Estimated by a model fitted to DFT

AlGa3N4(010) (Cm) [wurtzite (11-20)] covered by InPO4(011) (Cmcm); ML-estimated r²SCAN+rVV10; work of separation 1.42 J/m²
I-42d CdGeAs2(110) on Pna21 BiInO3(100); ML-estimated r²SCAN+rVV10; work of separation 1.16 J/m²
I-4 Ni3P(110) on Fd-3m TiW(111) [bcc (111)]; ML-estimated r²SCAN+rVV10; work of separation 4.27 J/m²
NbP(103) (I41md) covered by Ta5Si3(211) (I4/mcm); ML-estimated r²SCAN+rVV10; work of separation 3.47 J/m²
MgAu(111) (Pm-3m) covered by Ni3S2(10-11) (R32); ML-estimated r²SCAN+rVV10; work of separation 1.65 J/m²
B13C2(01-15) (R-3m) covered by Ti3Al(10-10) (P63/mmc); ML-estimated r²SCAN+rVV10; work of separation 5.48 J/m²
Cmmm Ta5B6(111) on Im-3m Na(100); ML-estimated r²SCAN+rVV10; work of separation 1.36 J/m²
TmTl(110) (Pm-3m) covered by Sn(110) (I41/amd); ML-estimated r²SCAN+rVV10; work of separation 1.7 J/m²
ZnSnAs2(101) (I-42d) covered by TaRuSb(110) (F-43m); ML-estimated r²SCAN+rVV10; work of separation 2.02 J/m²
NaCl(100) (Fm-3m) covered by YMg(111) (Pm-3m); ML-estimated r²SCAN+rVV10 (remark: this method failed a lab check: work of separation); work of separation 0.44 J/m²
RhSi(100) (P213) covered by HfW2(100) (Fd-3m); ML-estimated r²SCAN+rVV10; work of separation 4.28 J/m²
LiTa3O8(110) (C2/c) covered by ScAlO3(100) (Pnma); ML-estimated r²SCAN+rVV10; work of separation 1.74 J/m²
BaTiO3(110) (P4mm) covered by YMg(100) (Pm-3m); ML-estimated r²SCAN+rVV10 (remark: this method failed a lab check: work of separation); work of separation 2.28 J/m²
PbTi3O7(001) (P21/m) covered by Ir(110) (Fm-3m); ML-estimated r²SCAN+rVV10 (remark: this method failed a lab check: work of separation); work of separation 1.82 J/m²
Al(111)/Ta-ended ε-Fe2N-structured Ta2N(0001); ML-estimated r²SCAN+rVV10 (remark: this method has passed no lab check, and failed one on pairs that react); work of separation 4.35 J/m²
P21/m ZrTe3(001) on Cmcm YGe3(010); ML-estimated r²SCAN+rVV10; work of separation 1.77 J/m²
Si3N4(10-10) (P31c) covered by Cu2GeSe3(010) (Cc); ML-estimated r²SCAN+rVV10; work of separation 1.24 J/m²
P63/mmc PtSb(10-10) on P4/nmm PbClF(001); ML-estimated r²SCAN+rVV10 (remark: this method failed a lab check: work of separation); work of separation 0.28 J/m²
BaMoO4(001) (I41/a) covered by ThP(100) (Fm-3m); ML-estimated r²SCAN+rVV10 (remark: this method failed a lab check: work of separation); work of separation 1.27 J/m²
Bi2O2Se(103) (I4/mmm) covered by ScRh3(110) (Pm-3m); ML-estimated r²SCAN+rVV10 (remark: this method failed a lab check: work of separation); work of separation 2.07 J/m²
V(110) (Im-3m) covered by MoC(11-20) (P-6m2); ML-estimated r²SCAN+rVV10; work of separation 5.8 J/m²
CaTi2O4(010) (Cmcm) covered by YGe3(001) (Cmcm); ML-estimated r²SCAN+rVV10; work of separation 1.67 J/m²
V(110) (Im-3m) covered by AlTi4N3(0001) (P63/mmc); ML-estimated r²SCAN+rVV10; work of separation 5.01 J/m²
TiPtGe(110) (F-43m) covered by SrMg(111) (Pm-3m); ML-estimated r²SCAN+rVV10 (remark: this method failed a lab check: work of separation); work of separation 2.31 J/m²
UO3(100) (Pm-3m) covered by Ba3MgNb2O9(10-12) (P-3m1); ML-estimated r²SCAN+rVV10; work of separation 1.68 J/m²
V3B2(100) (P4/mbm) covered by Na(100) (Im-3m); ML-estimated r²SCAN+rVV10; work of separation 1.53 J/m²
Pm-3m ScPt(111) on Imm2 Cu2GeTe3(101); ML-estimated r²SCAN+rVV10; work of separation 2.15 J/m²
P63/mmc Ru(10-10) on Pbca ZnAs(001); ML-estimated r²SCAN+rVV10 (remark: this method failed a lab check: work of separation); work of separation 2.94 J/m²
Fm-3m ZrO2(111) on R-3c AlF3(0001); ML-estimated r²SCAN+rVV10; work of separation 1.14 J/m²
Pt2Si(101) (I4/mmm) covered by NiB(010) (Cmcm); ML-estimated r²SCAN+rVV10; work of separation 2.53 J/m²
TaSe3(10-1) (P21/m) covered by Cu(100) (Fm-3m); ML-estimated r²SCAN+rVV10; work of separation 0.9 J/m²
BaWO4(001) (I41/a) covered by Cu2CdSnS4(001) (I-42m); ML-estimated r²SCAN+rVV10; work of separation 0.53 J/m²